All values below are estimates from a machine-learned model of what the named method would give, not calculations or measurements. Some random noise has been added.

Note that the estimated HSE06 defect-defect binding energy for substitutional Se on the Sb site next to the Al interstitial in GaSb (remark: all defects neutral) is 0.38 eV.
Evaluating the pair binding strength (energy by which the neutral pair lies below its separate neutral constituents) for an extra Fe atom between lattice sites and Fe at a site normally held by Al on neighbouring sites in wurtzite AlN with estimated HSE06 gives about 1.2 eV.
Modelling the Ru(0001)-on-δ-MoN-type MoN(10-10) interface carrying 11.4 atoms/nm² of C (remark: this method has passed no lab check, and failed one on pairs that react) with estimated r2SCAN+rVV10, one finds that the interfacial work of separation is 3.2 J/m².
The estimated HSE06 number for the binding energy (neutral pair relative to its separate neutral parts, positive if bound) of C substituting for Y adjacent to an extra Mo atom between lattice sites in Y2O3 is 5.59 eV.
Note that the estimated HSE06 binding energy (cost of moving the two defects far apart, all species neutral) for the first-neighbour pair formed by substitutional As on the O site and substitutional Cl on the O site in wurtzite ZnO is 1.58 eV.
